{"formula": "SrPd2MgO", "sg": "P4/mmm", "xc": "ML-r2SCAN", "visible transmittance T_vis at a film thickness of 10 nm [%]": 41}
{"formula": "Ta8Ti4FePt3", "sg": "F-43m", "xc": "ML-r2SCAN", "mean atomic volume [Å3/atom]": 17}